ML-r2SCAN+rVV10 with HSE06 band edges predicts that monoclinic Sc2Si2O7 (110) covered by hexagonal Hf (0001) (remark: this method failed a lab check) has a Φ_Bn of 1.1 eV.